Surrogate-model predictions

With ML-estimated r2SCAN+rVV10, we obtain for PdGa(110) with a Nb5Si3(110) overlayer a work of separation of 3.69 J/m2.
Calculations on FePt(100) with a LaCuO3(11-20) overlayer with ML-estimated r2SCAN+rVV10 yield a work of separation of 3.52 J/m2.
With ML-estimated r2SCAN+rVV10, we obtain for Fm-3m TiN(100) on P4/mmm TiAl(110) a work of separation of 2.04 J/m2.
Calculations on R-3m LaCuO2(01-12) on Fm-3m HgF2(100) with ML-estimated r2SCAN+rVV10 yield a work of separation of 1.52 J/m2.
With ML-estimated r2SCAN+rVV10, we obtain for FeSe2(001) with a PtCoO2(11-20) overlayer (remark: this method failed a lab check: work of separation) a work of separation of 1.83 J/m2.
Calculations on NbAs(101) with a Ni3Sn4(100) overlayer with ML-estimated r2SCAN+rVV10 yield a work of separation of 2.44 J/m2.
Calculations on Sr4As2O(001) with a Ca4P2O(001) overlayer with ML-estimated r2SCAN+rVV10 yield a work of separation of 0.65 J/m2.
Calculations on TiB(001) with a NbSb2(20-1) overlayer with ML-estimated r2SCAN+rVV10 yield a work of separation of 2.83 J/m2.
Calculations on Na(110)/ScPO4(100) with ML-estimated r2SCAN+rVV10 (remark: this method failed a lab check: a work of adhesion's change between two substrates) yield a work of separation of 0.65 J/m2.
With ML-estimated r2SCAN+rVV10, we obtain for Mn5Ge3(10-10) with a Co2B(211) overlayer a work of separation of 3.35 J/m2.
With ML-estimated r2SCAN+rVV10, we obtain for F-43m ZnS(111)B on P-6m2 GaSe(0001) a work of separation of 0.31 J/m2.
Calculations on Pd(111)/TaN-terminated ε-TaN-structured TaN(11−21) with ML-estimated r2SCAN+rVV10 (remark: this method has passed no lab check, and failed one on pairs that react) yield a work of separation of 3.83 J/m2.
With ML-estimated r2SCAN+rVV10, we obtain for Fm-3m Au(100) on Fm-3m Ni(111) a work of separation of 3.32 J/m2.
With ML-estimated r2SCAN+rVV10, we obtain for WS2(0001) with a hexagonal GaN(0001)B overlayer a work of separation of 0.49 J/m2.
With ML-estimated r2SCAN+rVV10, we obtain for Fe(110)/MgB2(10−11) (remark: this method has passed no lab check, and failed one on pairs that react) a work of separation of 4.01 J/m2.
Calculations on BaNb2O6(001) with a ScPd3(100) overlayer with ML-estimated r2SCAN+rVV10 (remark: this method failed a lab check: work of separation) yield a work of separation of 1.97 J/m2.
With ML-estimated r2SCAN+rVV10, we obtain for Mg2NF(001) with a rhombohedral InSe(0001) overlayer a work of separation of 0.36 J/m2.
Calculations on Ca2Sn(001) with an Ag(110) overlayer with ML-estimated r2SCAN+rVV10 (remark: this method failed a lab check: work of separation) yield a work of separation of 1.52 J/m2.
Calculations on In(001) with a WSi2(001) overlayer with ML-estimated r2SCAN+rVV10 yield a work of separation of 1.66 J/m2.
Calculations on KAuO2(001) with a cubic ZnS(110) overlayer with ML-estimated r2SCAN+rVV10 yield a work of separation of 0.24 J/m2.
With ML-estimated r2SCAN+rVV10, we obtain for SrBi2Ta2O9(100) with a ScGe(010) overlayer (remark: this method failed a lab check: work of separation) a work of separation of 2.36 J/m2.
Calculations on I4/mcm CuAl2(110) on Pm-3m CsPbCl3(100) with ML-estimated r2SCAN+rVV10 (remark: this method failed a lab check: work of separation) yield a work of separation of 0.86 J/m2.
With ML-estimated r2SCAN+rVV10, we obtain for BaNb2O6(010) with a LaCuO3(11-20) overlayer (remark: this method failed a lab check: work of separation) a work of separation of 1.42 J/m2.
Calculations on BeTe(100) with a Bi2In4S9(100) overlayer with ML-estimated r2SCAN+rVV10 yield a work of separation of 0.55 J/m2.
With ML-estimated r2SCAN+rVV10, we obtain for β-Co(111) with a MoB2(01-12) overlayer a work of separation of 3.58 J/m2.
With ML-estimated r2SCAN+rVV10, we obtain for TiO2(100) [P4_2/mnm] with an Ag2F(10-10) overlayer (remark: this method failed a lab check: work of separation) a work of separation of 0.97 J/m2.
Calculations on F-43m BeTe(110) on P-43m Cu3TaSe4(110) with ML-estimated r2SCAN+rVV10 yield a work of separation of 0.64 J/m2.
With ML-estimated r2SCAN+rVV10, we obtain for Bi2Te2S(0001) with a Ga(001) overlayer (remark: this method failed a lab check: work of separation) a work of separation of 0.51 J/m2.
Calculations on Pm-3n V3Si(100) on I41md NbAs(001) with ML-estimated r2SCAN+rVV10 yield a work of separation of 5 J/m2.
With ML-estimated r2SCAN+rVV10, we obtain for P-6m2 NbN(10-11) on Im-3m K(100) a work of separation of 0.75 J/m2.
Calculations on NbSe2(0001) with a TiH2(101) overlayer with ML-estimated r2SCAN+rVV10 yield a work of separation of 1.14 J/m2.
Calculations on Sn(100)/CaF2(110) with ML-estimated r2SCAN+rVV10 (remark: this method failed a lab check: a work of adhesion's change between two substrates) yield a work of separation of 0.35 J/m2.